Properties predicted by machine learning for possibly hypothetical materials (not calculations).

HfO$_{2}$ with a Ti$_{3}$Cu metal gate / ML-DFT-r2SCAN (remark: a learned potential made the glass; this method failed a lab check) / effective gate work function φ$_{m}$,eff 3.59 eV
ZrO$_{2}$ with a largely disordered Zr$_{3}$Pt metal gate, with 4.5 interfacial O atoms per nm² / ML-DFT-r2SCAN (remark: a learned potential made the glass; this method failed a lab check) / effective gate work function φ$_{m}$,eff 3.57 eV
ZrO$_{2}$ with a largely disordered TaBe metal gate, with 7 interfacial O atoms per nm² / ML-DFT-r2SCAN (remark: a learned potential made the glass; this method failed a lab check) / effective gate work function φ$_{m}$,eff 3.80 eV
Al$_{2}$O$_{3}$ with a Sc$_{3}$Ru metal gate / ML-DFT-r2SCAN (remark: a learned potential made the glass; this method failed a lab check) / effective gate work function φ$_{m}$,eff 3.41 eV
HfSiO$_{4}$ with a crystalline HfTiN$_{2}$ metal gate / ML-DFT-r2SCAN (remark: a learned potential made the glass; this method failed a lab check) / effective gate work function φ$_{m}$,eff 3.80 eV
Nb3Sr on amorphous HfO2 / ML-DFT-r2SCAN (remark: a learned potential made the glass; this method failed a lab check) / effective gate work function φ$_{m}$,eff 3.24 eV
ZrO$_{2}$ with a La$_{3}$Al metal gate / ML-DFT-r2SCAN (remark: a learned potential made the glass; this method failed a lab check) / effective gate work function φ$_{m}$,eff 3.57 eV
SiO$_{2}$ with a PbTi metal gate / ML-DFT-r2SCAN (remark: a learned potential made the glass; this method failed a lab check) / effective gate work function φ$_{m}$,eff 4.14 eV
HfO$_{2}$ with a TcZr metal gate / ML-DFT-r2SCAN (remark: a learned potential made the glass; this method failed a lab check) / effective gate work function φ$_{m}$,eff 3.64 eV
OsZr on amorphous ZrO2 / ML-DFT-r2SCAN (remark: a learned potential made the glass; this method failed a lab check) / effective gate work function φ$_{m}$,eff 3.75 eV
Al$_{2}$O$_{3}$ with an AlCd metal gate, with 2 interfacial O atoms per nm² / ML-DFT-r2SCAN (remark: a learned potential made the glass; this method failed a lab check) / effective gate work function φ$_{m}$,eff 3.80 eV
ZrO$_{2}$ with a crystalline AgPt metal gate / ML-DFT-r2SCAN (remark: a learned potential made the glass; this method failed a lab check) / effective gate work function φ$_{m}$,eff 4.77 eV
Al$_{2}$O$_{3}$ with a Nb$_{3}$Zr metal gate, with 7 interfacial O atoms per nm² / ML-DFT-r2SCAN (remark: a learned potential made the glass; this method failed a lab check) / effective gate work function φ$_{m}$,eff 3.95 eV
HfO$_{2}$ with a Co$_{3}$Hf metal gate / ML-DFT-r2SCAN (remark: a learned potential made the glass; this method failed a lab check) / effective gate work function φ$_{m}$,eff 3.89 eV
HfO$_{2}$ with a largely disordered Tl metal gate, with 2 interfacial O atoms per nm² / ML-DFT-r2SCAN (remark: a learned potential made the glass; this method failed a lab check) / effective gate work function φ$_{m}$,eff 4.65 eV
HfO$_{2}$ with a largely disordered Ta$_{3}$Be metal gate / ML-DFT-r2SCAN (remark: a learned potential made the glass; this method failed a lab check) / effective gate work function φ$_{m}$,eff 3.72 eV
Al$_{2}$O$_{3}$ with an Y$_{3}$Mo metal gate, with 2 interfacial O atoms per nm² / ML-DFT-r2SCAN (remark: a learned potential made the glass; this method failed a lab check) / effective gate work function φ$_{m}$,eff 3.31 eV
Al$_{2}$O$_{3}$ with a Ta$_{3}$Mo metal gate, with 4.5 interfacial O atoms per nm² / ML-DFT-r2SCAN (remark: a learned potential made the glass; this method failed a lab check) / effective gate work function φ$_{m}$,eff 4.15 eV
ZrO$_{2}$ with a LaTl metal gate / ML-DFT-r2SCAN (remark: a learned potential made the glass; this method failed a lab check) / effective gate work function φ$_{m}$,eff 3.57 eV
Al$_{2}$O$_{3}$ with a crystalline NbAgN$_{2}$ metal gate / ML-DFT-r2SCAN (remark: a learned potential made the glass; this method failed a lab check) / effective gate work function φ$_{m}$,eff 4.32 eV
HfO$_{2}$ with a crystalline Au$_{3}$Ta metal gate, with 4.5 interfacial O atoms per nm² / ML-DFT-r2SCAN (remark: a learned potential made the glass; this method failed a lab check) / effective gate work function φ$_{m}$,eff 4.97 eV
HfO$_{2}$ with an Al$_{3}$Lu metal gate, with 2 interfacial O atoms per nm² / ML-DFT-r2SCAN (remark: a learned potential made the glass; this method failed a lab check) / effective gate work function φ$_{m}$,eff 3.53 eV
ZrO$_{2}$ with a Nb$_{3}$Co metal gate / ML-DFT-r2SCAN (remark: a learned potential made the glass; this method failed a lab check) / effective gate work function φ$_{m}$,eff 3.92 eV
Al$_{2}$O$_{3}$ with a crystalline MoWC$_{2}$ metal gate, with 7 interfacial O atoms per nm² / ML-DFT-r2SCAN (remark: a learned potential made the glass; this method failed a lab check) / effective gate work function φ$_{m}$,eff 4.92 eV